# Approximate values from a learned model for possibly hypothetical materials

According to ML-r²SCAN, the Te_Ti–Ti_Te double antisite in Ti9Te2 [Pbam] (charge: 0) has an energy to exchange two nearby atoms of 1.8 eV.

According to ML-r²SCAN, Ga and Pt on each other's sites in Zr2PtGa [P21/m] (charge: 0) has an energy to exchange two nearby atoms of 0.5 eV.

At the ML-r²SCAN level, the Sn_Mo–Mo_Sn double antisite in TiSn3Te2Mo6O32 [R3] (charge: 0) shows an energy to exchange two nearby atoms of 2.5 eV.

According to ML-r²SCAN, the Ca_Al–Al_Ca double antisite in Ca4AlO(BO3)3 [Cm] (charge: 0) has an energy to exchange two nearby atoms of 2.4 eV.

At the ML-r2SCAN+rVV10 level, the Mg_Ge–Ge_Mg double antisite in magnesium metagermanate (MgGeO3) [Pmma] (charge: 0) shows an energy to exchange two nearby atoms of 1.8 eV.

According to ML-r²SCAN, the Hf_Zn–Zn_Hf double antisite in Zn2HfO4 [I-42d] (charge: 0) has an energy to exchange two nearby atoms of 1.5 eV.

According to ML-r2SCAN+rVV10, the S_Sr–Sr_S double antisite in Sr3TeS2 [Immm] (charge: 0) has an energy to exchange two nearby atoms of 8.4 eV.

According to ML-r2SCAN+rVV10, the Sb_Te–Te_Sb double antisite in TmSbTe [P4/nmm] (charge: 0) has an energy to exchange two nearby atoms of 1.5 eV.

According to ML-r2SCAN+rVV10, the Au_P–P_Au double antisite in Cs3RbAu2P2 [Pm] (charge: 0) has an energy to exchange two nearby atoms of 0.8 eV.

At the ML-r²SCAN level, the Nb_In–In_Nb double antisite in NbIn2 [Fddd] (charge: 0) shows an energy to exchange two nearby atoms of 1.9 eV.

According to ML-r²SCAN, Ca and N on each other's sites in Ca2N2S [C2/c] (charge: 0) has an energy to exchange two nearby atoms of 5.8 eV.

According to ML-r²SCAN, the Ta_La–La_Ta double antisite in LaSmTa2O8 [P1] (charge: 0) has an energy to exchange two nearby atoms of 2.8 eV.

At the ML-r²SCAN level, the Na_Zr–Zr_Na double antisite in Na12Zr20SbO3 [P1] (charge: 0) shows an energy to exchange two nearby atoms of 0.6 eV.

According to ML-r2SCAN+rVV10, the Ag_Hg–Hg_Ag double antisite in AgHg2GaTe4 [I-42m] (charge: 0) has an energy to exchange two nearby atoms of 0.1 eV.

According to ML-r²SCAN, the Pd_Sc–Sc_Pd double antisite in Sc2Pd6Al [R-3m] (charge: 0) has an energy to exchange two nearby atoms of 1.9 eV.

At the ML-r2SCAN+rVV10 level, the Zr_S–S_Zr double antisite in CuInZrS3 [Pnma] (charge: 0) shows an energy to exchange two nearby atoms of 6.5 eV.